glassy silicon zirconium boron oxide (Si0.43Zr0.35B0.22O1.89) by ML-r²SCAN+rVV10 (remark: a learned potential made the glass) => density (d) 3.27 g/cm³